Estimates, from a fitted model

For each compound: ML-estimated lattice thermal conductivity [W/(m K)]; ML-estimated Debye temperature [K]; ML-estimated volume per atom [Å³]
Nd0.85Fe3.6Co0.4Sb12 is 1.19, 295, 22
SiInS3 is 2.91, 248, 22
BaLi2S2 is 2.89, 354, 21
Mg0.84Ca0.16Te is 3.25, 212, 31
Mn6PdRu (Im-3, cubic) is 7.7, 375, 13.9
YbBe2Sb2 is 6.5, 260, 21
CeNi4Sb12 is 2.11, 264, 23
CaIn2Se2O2 is 2.69, 249, 21
Sr5Ga2Sb6 is 0.96, 217, 32
Ga0.96Sc0.04Te0.99 is 2.76, 183, 30
YbCo2Pb2 is 2.95, 168, 21
CsPrS is 1.70, 141, 39
Mn3Cu9P7Se2 is 1.87, 297, 14.7
HNiBi6 is 0.93, 123, 26
Ba5Al2Sb6 is 0.79, 190, 37
Ta0.81Li0.6Mn0.4As is 5.1, 278, 16.2
ZrCoAs is 13.2, 440, 15.2
Tm0.94Zn0.5Cd3.5Sb12.07 is 0.79, 191, 29
FePSe is 19.8, 583, 14.7
Ba6Eu7Zn2Sb6P4 is 0.69, 191, 33
Ca1.7Ba0.3MnAs2 is 2.19, 274, 25
Yb0.94Fe3.9Ni0.1Sb12.07 is 1.23, 285, 22
Mg4.5Ni9.5P7 is 3.57, 418, 12.6
SnAs7Au3 is 1.96, 231, 22
CoSbO is 8.6, 411, 14.1
CeOsF2 is 5.0, 250, 15.9
Ag2BeZrS4 is 0.78, 238, 19.4
In2Mg5Sb6 is 1.59, 214, 29
GeIn3BiTe7 is 0.493, 159, 33
Sc2CdTe is 3.94, 263, 23
Ca2C2.4B1.6Rh5 is 8.0, 372, 13.3
RuAl3 is 4.46, 485, 15.4